Surrogate-model predictions

When CoAl(110) on top of NbO(110) is calculated with ML-r2SCAN+rVV10 (remark: this method has passed no lab check, and failed one on pairs that react), the W_sep is 2.9 J m-2. We ran ML-r2SCAN+rVV10 on La2BiO2(101) deposited on Nb2GaC(0001) and found that its W_sep is 2.4 J m-2. When NbPd3(101) deposited on hexagonal CdSe(10-10) is calculated with ML-r2SCAN+rVV10 (remark: this method failed a lab check: work of separation), the W_sep is 2 J m-2. We ran ML-r2SCAN+rVV10 on IrO2(110) deposited on NdS(100) and found that its W_sep is 3.1 J m-2. We ran ML-r2SCAN+rVV10 on Pt2Si(101) deposited on RbHoO2(10-14) (remark: this method failed a lab check: work of separation) and found that its W_sep is 1 J m-2. We ran ML-r2SCAN+rVV10 on RbAgO(110) deposited on hexagonal CdS(10-10) and found that its W_sep is 0.5 J m-2. When hexagonal MoS2(0001) deposited on SrMg2As2(0001) is calculated with ML-r2SCAN+rVV10, the W_sep is 0.4 J m-2. We ran ML-r2SCAN+rVV10 on GaS(0001) deposited on MgRh2O4(111) and found that its W_sep is 0.9 J m-2.